These calculated values have been blurred a little, so none is exact

Crystal & Space group & Case & Functional & Remark & Result \\
\hline
monoclinic zirconia & - & aluminum–calcium defect pair (Al$_\text{Zr}$–Ca$_\text{Zr}$) & approximate HSE06 hybrid DFT & the host may rearrange around Al_Zr–Ca_Zr(+1); a lower state of Al_Zr–Ca_Zr(+1) may be missing; the host may rearrange around Al_Zr–Ca_Zr(0) & (+/0) charge transition level above the VBM 0.25 eV \\
β-silicon nitride & - & carbon–titanium defect pair (C$_\text{N}$–Ti$_\text{Si}$) & approximate HSE06 hybrid DFT & - & (0/−) charge transition level above the VBM 1.75 eV \\
gallium nitride & - & indium–phosphorus defect pair (In$_\text{Ga}$–P$_\text{N}$) & approximate HSE06 hybrid DFT & - & (+/0) charge transition level above the VBM 0.67 eV \\
diamond (carbon) & - & vacancy–hydrogen defect pair (V$_\text{C}$–H$_\text{i}$) & approximate HSE06 hybrid DFT & - & (−/2−) charge transition level above the VBM 4.36 eV \\
HZO & Pc, No. 7 & lanthanum–hydrogen defect pair (La$_\text{Hf}$–H$_\text{i}$), alloy with ordered site occupancy & approximate HSE06 hybrid DFT & - & (0/2−) charge transition level above the VBM 3.46 eV \\
monoclinic hafnium oxide & P2$_1$/c, No. 14 & carbon–tin defect pair (C$_\text{O}$–Sn$_\text{Hf}$) & approximate HSE06 hybrid DFT & some electrons of C_O–Sn_Hf(-4) may be the host's own & (2−/4−) charge transition level above the VBM 5.3 eV \\
monoclinic gallium oxide & - & beryllium–germanium defect pair (Be$_\text{Ga}$–Ge$_\text{Ga}$) & approximate HSE06 hybrid DFT & - & (+/0) charge transition level above the VBM 0.99 eV \\
4H-silicon carbide & - & chlorine atom occupying a carbon lattice site (Cl$_\text{C}$) & approximate HSE06 hybrid DFT & - & (3+/2+) charge transition level above the VBM 2.05 eV \\
θ-alumina & C2/m, No. 12 & vacancy on the oxygen sublattice (V$_\text{O}$) & approximate HSE06 hybrid DFT & - & (0/−) charge transition level above the VBM 6.63 eV \\
cadmium telluride & - & sodium–sodium defect pair (Na$_\text{Cd}$–Na$_\text{Cd}$) & approximate HSE06 hybrid DFT & a lower state of Na_Cd–Na_Cd(0) may be missing & (0/2−) charge transition level above the VBM 0.17 eV \\
diamond cubic Si & Fd-3m & P on Si's site next to a vacancy of Si & approximate HSE06 hybrid DFT & - & (+/0) charge transition level above the VBM 0 eV \\
bixbyite In2O3 & Ia-3 & Zn on In's site next to a vacancy of In & approximate HSE06 hybrid DFT & Zn_In–v_In(-4) may not be converged & (−/4−) charge transition level above the VBM 2.62 eV \\
MgO & Fm-3m & B on Mg's site next to a vacancy of Mg & approximate HSE06 hybrid DFT & - & (0/−) charge transition level above the VBM 0.37 eV \\
wurtzite AlN & P63mc & Ca on Al's site next to S on N's site & approximate HSE06 hybrid DFT & at or just beyond a band edge in HSE06 & (0/−) charge transition level above the VBM 5.63 eV \\
wurtzite ZnO & P63mc & Cu on Zn's site & approximate HSE06 hybrid DFT & at or just beyond a band edge in HSE06 & (0/−) charge transition level above the VBM 2.67 eV \\
zinc-blende ZnS & F$\bar{4}$3m, No. 216 & silver–aluminum defect pair (Ag$_\text{Zn}$–Al$_\text{Zn}$) & approximate HSE06 hybrid DFT & - & (+/0) charge transition level above the VBM 0.27 eV \\
alpha-quartz silica & - & tin–hydrogen defect pair (Sn$_\text{Si}$–H$_\text{i}$) & approximate HSE06 hybrid DFT & - & (+/0) charge transition level above the VBM 4.85 eV \\
zinc-blende SiGe & F-43m & Sb on Si's site next to interstitial F, an ordered alloy & approximate HSE06 hybrid DFT & Sb_Si–F_i(+2) can rearrange into a lower defect; at or just beyond a band edge in HSE06 & (2+/0) charge transition level above the VBM -0.28 eV \\
zircon-type hafnium silicate & - & yttrium–vacancy defect pair (Y$_\text{Hf}$–V$_\text{O}$) & approximate HSE06 hybrid DFT & - & (2−/3−) charge transition level above the VBM 6.47 eV \\